# Learned estimates of DFT results for real and hypothetical materials

[ML-DFT-r2SCAN] crystalline Ta₃Hf/a-ZrO₂ interface (remark: a learned potential made the glass; this method failed a lab check): effective metal work function = 3.6 eV
[ML-DFT-r2SCAN] a-Ta2O5-Al2O3-SiO2-Y2O3 (23 mol% SiO2, 15 mol% Al2O3 and 11.5 mol% Y2O3, balance Ta2O5) (remark: a learned potential made the glass): total dielectric constant (electronic + ionic) = 14
[ML-r²SCAN+rVV10] cubic BP (100)/TiO₂ (101) [I4₁/amd] stack (remark: this method failed a lab check): ideal work of separation (W_sep) = 1.6 J m⁻²
[ML-r²SCAN+rVV10] melt-quenched amorphous Si₃₅Sb₆₅ (at.%) (remark: a learned potential made the glass): ρ = 5.1 g cm⁻³
[ML-r²SCAN+rVV10] amorphous Hf62La25Zr13 oxynitride with 50% N (remark: a learned potential made the glass): ρ = 8.3 g cm⁻³
[ML-DFT-r2SCAN] tetragonal MnNi₈Zn₃N₃ [P4/mmm], (101) surface: γ_surf = 1.7 J m⁻²
[ML-DFT-r2SCAN] tetragonal RuRh₂Ga₃ [P4/mmm]: B0 = 219 GPa
[ML-DFT-r2SCAN] orthorhombic CdAsYS [Pmn2₁], (100) surface: γ_surf = 0.6 J m⁻²
[ML-DFT-HSE06] cubic BaMg₄Te₅ [P2₁3]: optical dielectric constant = 5.6
[an ML model of the study of adsorption in HSE06 (starting from r²SCAN+rVV10's structures)] orthorhombic Hf₂BN [Cmcm], (001) surface: HSE06 adsorption energy of CO = -2.5 eV
[an ML model of the study of adsorption in HSE06 (starting from r²SCAN's structures)] orthorhombic Ti₃Nb₂PtB₄ [Amm2], (211) surface: HSE06 adsorption energy of CO = -2.7 eV
[ML-DFT-r2SCAN] Re dissolved in W at 850 K: ΔG_seg (bulk → GB) = -0.5 eV